About these data: all values are estimated by a machine-learned model of the named method and are neither calculated nor measured. Some random noise has been added.

Note that the surrogate r2SCAN+rVV10 relaxed interfacial work of separation for the Cr(110)-on-N-terminated TaN(11$\bar{2}$1) (ε-TaN structure) interface carrying 0.75 ML of N (remark: this method has passed no lab check, and failed one on pairs that react) is about 1.51 J m-2.
The surrogate r2SCAN+rVV10 prediction for the interfacial work of separation of YF$_3$(010) (β-YF3 structure) covered first with Mn at an areal density of 2.4 nm^-2 and then with Cd(0001) (remark: this method failed a lab check: a work of adhesion's change between two substrates) is 0.44 J m-2.
The surrogate r2SCAN+rVV10 value of the film-substrate work of separation (including relaxation, with the impurity remaining on the surface where it is more stable) for Au(001) bonded to Pd$_2$Si(0001) (Fe2P structure) with F impurities at 5.5e14 cm⁻² in between (remark: this method has passed no lab check, and failed one on pairs that react) is 1.2 J m-2.
In the surrogate r2SCAN description of Cu(111) bonded to Ga$_2$O$_3$(100) (β-gallia structure) with a sheet density of 5.7e14 C atoms per cm² in between (remark: not checked against measurements), the work of adhesion (energy per area to part the interface into relaxed surfaces, leaving the impurity where the energy is lower) is about 0.07 J m-2.
Note that the surrogate r2SCAN+rVV10 relaxed film-substrate work of separation for Ag(001) deposited over 11.2 atoms/nm² of B on NbSi$_2$(11$\bar{2}$1) (C40 structure) (remark: this method has passed no lab check, and failed one on pairs that react) is 1.6 J m-2.
The surrogate r2SCAN relaxed work of separation for Pd(111) bonded to C-terminated WC(0001) (tungsten carbide structure) with an amount of H equivalent to 0.77 ML in between (remark: not checked against measurements) is about 0.8 J m-2.
[surrogate r2SCAN+rVV10] The work of separation (relaxed separated slabs minus the joined interface, per unit area, with the impurity on its preferred side) for the Ca(111)/Sc$_2$O$_3$(110) (bixbyite structure) boundary decorated with O at a coverage of 2/3 ML (remark: this method failed a lab check: a work of adhesion's change between two substrates) is 1.7 J m-2.
Here the impurity-modified work of separation for an interface holding S at 9.2 atoms per nm² between Al(001) and HfSi$_2$(111) (C49 structure) (remark: not checked against measurements) is given by surrogate r2SCAN as 0.8 J m-2.
Going by surrogate r2SCAN, the relaxed work of separation for the W(110)/HfO$_2$(210) (polar orthorhombic hafnia structure) junction incorporating H at 0.60 monolayer coverage (remark: not checked against measurements) should be 0.9 J m-2.
When Ag(001) on HfC(001) (rock salt structure) with 2/3 ML of B where the two meet (remark: not checked against measurements) is treated with surrogate r2SCAN, the relaxed separation work is 1.9 J m-2.
Note that the surrogate r2SCAN relaxed work of separation (cost per unit area of detaching the film, with the impurity on the more favourable face) for a layer of CuZn(110) on a substrate of CoSi$_2$(111) (fluorite structure) with O impurities at 2.0e14 cm⁻² sandwiched between them (remark: not checked against measurements) is about 1.7 J m-2.
With the surrogate r2SCAN functional, the interfacial work of separation (both surfaces relaxed, impurity retained by the one that binds it more strongly) for Cu(111) bonded to SnO$_2$(101) (rutile structure) with 4.9 atoms of O per square nanometre in between (remark: not checked against measurements) works out to 1.8 J m-2.
